# Properties predicted by machine learning for real and hypothetical materials (not simulated directly)

When Sb₃Te₅ (C2/m) is calculated with ML-r2SCAN+rVV10, the cohesive energy is 2.68 eV/atom.
When Y₆Bi₂PTe₃ (C2/m) is calculated with ML-r2SCAN+rVV10, the interband ε2 (2 eV) is 6.15.
When Pd₃S₄ (Fd-3m) is calculated with ML-r2SCAN, the plasmonic quality −ε1/ε2 at 633 nm is 0.25.
When Ag₁₃P₄N₁₀Cl₃ (Fm-3m) is calculated with ML-r2SCAN, the distance to the next valence band is 0.011 eV.